Machine-learning estimates, not calculations

4H-SiC (P6₃mc, hexagonal), aluminum–oxygen complex (Al_Si–O_Si) | surrogate HSE | E_bind (Al_Si′ + O_Si•• ⇌ (Al_Si-O_Si)•, isolated defects minus complex): 1.22 eV
monoclinic ZnGaInO₄ (P2/m, monoclinic), gallium–vacancy complex (Ga_In–V_In), an ordered alloy | estimated HSE | E_bind (E_F at the VBM, isolated defects minus complex): 0.81 eV